Surrogate-model predictions

ML-estimated r2SCAN+rVV10 predicts that Pm-3m HoHg(100) on C2/c NdB3O6(10-1) (remark: this method failed a lab check: work of separation) has a work of separation (WoS) of 1.8 J/m^2.